1. Ba₂GeO₄ (space group P2₁/c, #14), (001) surface, from the bulk band edges: ML-HSE06 IP 5.09 eV
2. tetragonal BaSnF₄, (110) surface, from the bulk band edges: ML-HSE06 IP 6.09 eV
3. SrNb₂O₆ (space group Pnma, #62), (201) surface, from the bulk band edges: ML-HSE06 IP 7.22 eV
4. Mn3Hf2ZrN6 (space group C2/m), (111) surface, from the bulk band edges: ML-r²SCAN IP 3.74 eV
5. Rb₂GeF₆ (space group P6₃/m, #176), (112̄2) surface, from the bulk band edges: ML-HSE06 IP 10.26 eV
6. MnSO₄·H₂O (space group C2/c, #15), (100) surface, from the bulk band edges: ML-HSE06 IP 7.47 eV
7. K₅TcO₆ (space group C2/m, #12), (110) surface, from the bulk band edges: ML-HSE06 IP 4.19 eV
8. CaGeO₃ (space group Pbca, #61), (010) surface, from the bulk band edges: ML-r²SCAN IP 6.76 eV
9. CsEuBr₃ (space group Pnma, #62), (001) surface, from the bulk band edges: ML-r2SCAN+rVV10 IP 3.46 eV
10. KBrO3 (space group P212121), (011) surface, from the bulk band edges: ML-r2SCAN+rVV10 IP 6.66 eV
11. In7Ag3Se3S7 (space group Pna21), (110) surface, from the bulk band edges: ML-r²SCAN IP 5.63 eV
12. Y₂NiPdO₆ (space group P2₁/c, #14), (101̄) surface, from the bulk band edges: ML-r2SCAN+U IP 5.93 eV
13. Zn₁₃Ga₂O₁₆ (space group I4/mmm, #139), (105) surface, from the bulk band edges: ML-r²SCAN IP 5.59 eV
14. Sm₂BeO₄ (space group Pna2₁, #33), (110) surface, from the bulk band edges: ML-r²SCAN (remark: 4f levels left out) IP 5.39 eV
15. BaV(PO₄)F₂ (space group P2₁/c, #14), (102̄) surface, from the bulk band edges: ML-r2SCAN+U IP 5.26 eV
16. CuGaS₂ (space group Pna2₁, #33), (110) surface, from the bulk band edges: ML-HSE06 IP 6.00 eV
17. AlOF (space group Fddd), (001) surface, from the bulk band edges: ML-HSE06 IP 10.58 eV
18. TiTa2O7 (space group Cm), (010) surface, from the bulk band edges: ML-HSE06 IP 8.29 eV
19. Y₃InTiS₇ (space group P2₁, #4), (100) surface, from the bulk band edges: ML-HSE06 IP 5.03 eV
20. Lu₂PtC₂SeS₈ (space group C2, #5), (001) surface, from the bulk band edges: ML-HSE06 IP 6.62 eV
21. FeInF₆ (space group R3̄, #148), (112̄0) surface, from the bulk band edges: ML-HSE06 IP 11.95 eV
22. La₂ThS₅ (space group Pnma, #62), (110) surface, from the bulk band edges: ML-HSE06 IP 6.00 eV
23. ordered NaAlSi₁.₇₅Ge₀.₂₅N₄ (space group P1̄, #2), (001) surface, from the bulk band edges: ML-HSE06 IP 5.44 eV
24. ZnSiP₂ (space group Pna2₁, #33), (010) surface, from the bulk band edges: ML-r²SCAN IP 5.63 eV